Learned estimates of DFT results for real and hypothetical materials (not first-principles results)

| compound | symmetry | system | functional | remark | result |
|---|---|---|---|---|---|
| BaGaN | P4/nmm, no. 129 | - | ML-DFT (r2SCAN) | - | bulk modulus B 51.5 GPa |
| AgSi2TeS3 | R-3m | (10-17) surface, from the bulk band edges | ML-r2SCAN+rVV10 | - | IP 5.45 eV |
| Ta2Te (10-11) | P-62m, no. 189 | - | ML-DFT (r2SCAN) | - | specific surface energy 0.51 J m-2 |
| Sr3La2Y4Mn3O18 (111) | Pmm2, no. 25 | - | ML-r2SCAN+U | - | specific surface energy 1.33 J m-2 |
| Si0.69Zr0.31O0.706N0.863 glass | - | - | ML-r2SCAN+rVV10 | a learned potential made the glass | ρ 3.72 g/cm^3 |
| AlSb/InxAl1−xSb (x = 0.5625), (001) orientation, at the in-plane lattice constant of In0.4375Ga0.5625Sb | - | - | ML-HSE06+SOC | this method failed a lab check | VBO (AlSb − In0.5625Al0.4375Sb) -0.21 eV |
| 90SiO2–10SrO glass (mol%) | - | - | ML-DFT (r2SCAN) | a learned potential made the glass | ΔEf -2.96 eV/atom |
| Zn2Ta3Pt3 | P63/mcm, no. 193 | - | ML-DFT (r2SCAN) | - | bulk modulus B 218 GPa |